Estimated by a model fitted to DFT

Task: estimate the estimated r2SCAN+rVV10 result for a CoSi(100) [P213]/Ti2C(111) [Fd-3m] stack.
Answer: work of separation 4.7 J/m²

Q: What does estimated r2SCAN+rVV10 give for Fm-3m GeTe(110) on P-3m1 SrMg2Bi2(0001)?
A: The work of separation is 0.6 J/m².

Q: What does estimated r2SCAN+rVV10 give for the Tl(0001)/MoN-ended δ-MoN-structured MoN(11−20) interface (remark: this method has passed no lab check, and failed one on pairs that react)?
A: The work of separation is 1.5 J/m².

Q: What does estimated r2SCAN+rVV10 give for a Mo3B2(201) [P4/mbm]/NbO(110) [Pm-3m] stack?
A: The work of separation is 3.4 J/m².

Task: estimate the estimated r2SCAN+rVV10 result for a GaP(110) [F-43m]/ZnSnP2(100) [I-42d] stack.
Answer: work of separation 0.8 J/m²

Task: estimate the estimated r2SCAN+rVV10 result for the Sr(001)/ilmenite-structured ZnTiO3(0001) interface (remark: this method failed a lab check: a work of adhesion's change between two substrates).
Answer: work of separation 1.9 J/m²

Q: What does estimated r2SCAN+rVV10 give for a CaSnO3(100) [Pnma]/LaTaO4(001) [P21/c] stack?
A: The work of separation is 1.7 J/m².

Q: What does estimated r2SCAN+rVV10 give for Fm-3m Pt(111) on Fm-3m Co2MnAl(100)?
A: The work of separation is 5.3 J/m².

Q: What does estimated r2SCAN+rVV10 give for a Ni3Se2(01-12) [R32]/RuO2(101) [P42/mnm] stack?
A: The work of separation is 1 J/m².

Q: What does estimated r2SCAN+rVV10 give for a CuAl2(110) [I4/mcm]/Ta(110) [Im-3m] stack?
A: The work of separation is 3.9 J/m².

Q: What does estimated r2SCAN+rVV10 give for the Rh(001)/bismite-structured Bi2O3(−101) interface (remark: this method failed a lab check: a work of adhesion's change between two substrates)?
A: The work of separation is 1.5 J/m².

Task: estimate the estimated r2SCAN+rVV10 result for a ScB2(10-11) [P6/mmm]/GaP(110) [F-43m] stack (remark: this method failed a lab check: work of separation).
Answer: work of separation 1.8 J/m²